Estimates for ideal, clean interfaces

Q: What does surrogate r²SCAN+rVV10 give for the CrSBr (001)/HfS$_2$ (0001) interface?
A: The work of separation is 0.2 J/m2.

Q: What does surrogate r²SCAN+rVV10 give for the Mo$_3$Si (100)/Sc$_5$Si$_3$ (10-10) interface?
A: The work of separation is 3.6 J/m2.

Q: What does surrogate r²SCAN+rVV10 give for the ZrW$_2$ (100)/Mn$_2$Au (001) interface?
A: The work of separation is 4.5 J/m2.

Q: What does surrogate r²SCAN+rVV10 give for the MgF$_2$ (101)/InPS$_4$ (100) interface?
A: The work of separation is 0.2 J/m2.

Task: estimate the surrogate r²SCAN+rVV10 result for Cmcm YSi(001) on Fm-3m Ag(100).
Answer: work of separation 1.8 J/m2

Task: estimate the surrogate r²SCAN+rVV10 result for the Nb$_3$Au (110)/ErMg (100) interface.
Answer: work of separation 3.3 J/m2

Task: estimate the surrogate r²SCAN+rVV10 result for the V$_2$MoO$_8$ (010)/rhombohedral Al$_2$O$_3$ (01-12) interface.
Answer: work of separation 1.1 J/m2

Task: estimate the surrogate r²SCAN+rVV10 result for the Ti$_2$InN (0001)/RuO$_2$ (100) interface.
Answer: work of separation 5.6 J/m2

Task: estimate the surrogate r²SCAN+rVV10 result for the MoO$_3$ (100)/SrS$_2$ (001) interface.
Answer: work of separation 0.5 J/m2

Q: What does surrogate r²SCAN+rVV10 give for the fcc Co (100)/cubic BN (110) interface (remark: this method failed a lab check: work of separation)?
A: The work of separation is 2.6 J/m2.

Task: estimate the surrogate r²SCAN+rVV10 result for the KLaO$_2$ (0001)/CaZn$_2$As$_2$ (0001) interface.
Answer: work of separation 0.4 J/m2

Task: estimate the surrogate r²SCAN+rVV10 result for the LiPd (10-10)/ThRh$_3$ (100) interface.
Answer: work of separation 3.3 J/m2

Task: estimate the surrogate r²SCAN+rVV10 result for I4/mcm CuAl2(110) on R-3m B(10-11) (remark: this method failed a lab check: work of separation).
Answer: work of separation 3.1 J/m2

Q: What does surrogate r²SCAN+rVV10 give for P63/mcm Zr5Al3C(10-11) on Pnma PbBr2(001) (remark: this method failed a lab check: work of separation)?
A: The work of separation is 1.4 J/m2.

Task: estimate the surrogate r²SCAN+rVV10 result for the α-W (100)/ZrS (001) interface.
Answer: work of separation 2.7 J/m2

Q: What does surrogate r²SCAN+rVV10 give for the PdGa (100)/Ta$_2$Te$_3$ (20-1) interface?
A: The work of separation is 0.8 J/m2.

Task: estimate the surrogate r²SCAN+rVV10 result for the PaAs (100)/Ti$_3$Al (0001) interface.
Answer: work of separation 2.9 J/m2

Q: What does surrogate r²SCAN+rVV10 give for the Na$_2$O (110)/Mg$_3$Sb$_2$ (0001) interface?
A: The work of separation is 1.6 J/m2.

Q: What does surrogate r²SCAN+rVV10 give for the Ni$_2$B (101)/ScGe (001) interface?
A: The work of separation is 3.2 J/m2.

Task: estimate the surrogate r²SCAN+rVV10 result for Hf(0001) on SrSnO3(001) (orthorhombic perovskite structure) (remark: this method failed a lab check: a work of adhesion's change between two substrates).
Answer: work of separation 4.7 J/m2

Q: What does surrogate r²SCAN+rVV10 give for Tl (0001) bonded to ThO$_2$ (110) (remark: this method failed a lab check: a work of adhesion's change between two substrates)?
A: The work of separation is 0.6 J/m2.

Q: What does surrogate r²SCAN+rVV10 give for the TiO (001)/Pt (100) interface?
A: The work of separation is 4.3 J/m2.

Q: What does surrogate r²SCAN+rVV10 give for Fm-3m Pd(100) on Cmmm Nb5B6(010)?
A: The work of separation is 5 J/m2.

Task: estimate the surrogate r²SCAN+rVV10 result for the AlB$_2$ (0001)/GaAs (111)B interface (remark: this method failed a lab check: work of separation).
Answer: work of separation 1.4 J/m2

Q: What does surrogate r²SCAN+rVV10 give for the HfH$_2$ (101)/MoN (11-20) interface?
A: The work of separation is 3.5 J/m2.

Q: What does surrogate r²SCAN+rVV10 give for Pm-3m SmRh(110) on F-43m BN(110) (remark: this method failed a lab check: work of separation)?
A: The work of separation is 1.9 J/m2.

Q: What does surrogate r²SCAN+rVV10 give for the ferroelectric orthorhombic HfO$_2$ (100)/RbCl (100) interface?
A: The work of separation is 0.5 J/m2.

Q: What does surrogate r²SCAN+rVV10 give for Al (001) bonded to CaTiO$_3$ (100) (remark: this method failed a lab check: a work of adhesion's change between two substrates)?
A: The work of separation is 1.1 J/m2.

Q: What does surrogate r²SCAN+rVV10 give for the Cu (100)/TlBiTe$_2$ (10-14) interface (remark: this method failed a lab check: work of separation)?
A: The work of separation is 1.5 J/m2.

Q: What does surrogate r²SCAN+rVV10 give for the Co$_2$FeAl (100)/NbSb$_2$ (001) interface?
A: The work of separation is 3.8 J/m2.

Q: What does surrogate r²SCAN+rVV10 give for Ca (001) bonded to NaF (001) (remark: this method failed a lab check: a work of adhesion's change between two substrates)?
A: The work of separation is 0.4 J/m2.

Task: estimate the surrogate r²SCAN+rVV10 result for Fm-3m VN(100) on Ibam SiS2(010) (remark: this method failed a lab check: work of separation).
Answer: work of separation 0.4 J/m2